According to ML-DFT (r2SCAN), Cu3RuSc4 in P4/mmm has a plasma frequency of 4.8 eV.
At the ML-DFT (r2SCAN) level, In3La5O in I4/mcm shows a plasma frequency of 1.3 eV.
According to ML-DFT (r2SCAN), LaTi3V2Sb3C6 in P63/mcm has a plasma frequency of 3.4 eV.
At the ML-r2SCAN, from the Fermi surface level, Cu4In3Mg3Zn2 in P-1 shows a mean plasma frequency of 6.0 eV.
According to ML-DFT (r2SCAN), La2PtCu3Ge4 in P-4m2 has a plasma frequency of 4.6 eV.
At the ML-DFT (r2SCAN) level, AlAu4Ga2Sr in R-3m shows a plasma frequency of 5.7 eV.
At the ML-DFT (r2SCAN) level, In2Rh4ScZr in Fm-3m shows a plasma frequency of 4.0 eV.
According to ML-DFT (r2SCAN), ordered LaAs0.25P0.75 in Cmmm has a plasma frequency of 0.5 eV.
According to ML-DFT (r2SCAN), Ca2IrMg8 in P4/mmm has a plasma frequency of 4.6 eV.
According to ML-DFT (r2SCAN), Al2In2La7 in C2/m has a plasma frequency of 1.9 eV.
According to ML-DFT (r2SCAN), MnS6Ti3 in Cmmm has a plasma frequency of 2.2 eV.
According to ML-DFT (r2SCAN), SnAu4Ge in P1 has a plasma frequency of 5.1 eV.
According to ML-DFT (r2SCAN), ordered Sr2Al0.5In0.5 in P4/mmm has a plasma frequency of 2.9 eV.
At the ML-DFT (r2SCAN) level, Ta5W4Si in P4/mmm shows a plasma frequency of 4.8 eV.
At the ML-DFT (r2SCAN) level, AlB8Ta2Zr in P6/mmm shows a plasma frequency of 5.6 eV.
At the ML-DFT (r2SCAN) level, Al2Pd2Zn in P4/mbm shows a plasma frequency of 5.4 eV.
According to ML-DFT (r2SCAN), AlMg7Pd28 in Imma has a plasma frequency of 4.0 eV.
At the ML-DFT (r2SCAN) level, Au2PdY in Fm-3m shows a plasma frequency of 6.1 eV.
At the ML-r2SCAN+rVV10 level, Tl2Ge3Se6 in C2/m shows a plasma frequency of 2.4 eV.
At the ML-DFT (r2SCAN) level, Sr3RhZn in Pmmn shows a plasma frequency of 2.9 eV.
At the ML-r2SCAN+rVV10 level, BMgSb3Te in P-3m1 shows a plasma frequency of 1.1 eV.
According to ML-DFT (r2SCAN), ScGa2Sn2 in Pmmn has a plasma frequency of 5.4 eV.
At the ML-r2SCAN+rVV10 level, Mn2RhTe6 in C2/m shows a plasma frequency of 2.7 eV.
According to ML-DFT (r2SCAN), Co2Cu9GeNi18 in P21/m has a plasma frequency of 4.2 eV.
According to ML-r2SCAN, from the Fermi surface, CaFeO6Ta2W in I-4m2 has a mean plasma frequency of 2.4 eV.
At the ML-DFT (r2SCAN) level, Co4Ga11In7Pd2 in P3m1 shows a plasma frequency of 3.6 eV.
According to ML-DFT (r2SCAN), Mn4GaSnGe2 in I4/m has a plasma frequency of 3.2 eV.
At the ML-DFT (r2SCAN) level, MgWAg2 in P4/nmm shows a plasma frequency of 5.4 eV.
According to ML-DFT (r2SCAN), Ba16GeO4Zr3 in C2/c has a plasma frequency of 1.0 eV.
According to ML-DFT (r2SCAN), CuGa3In4 in C2/m has a plasma frequency of 7.2 eV.
At the ML-DFT (r2SCAN) level, LaNiPt in P-6m2 shows a plasma frequency of 3.1 eV.
According to ML-DFT (r2SCAN), Ti3V18Mo10N5 in Cmmm has a plasma frequency of 3.6 eV.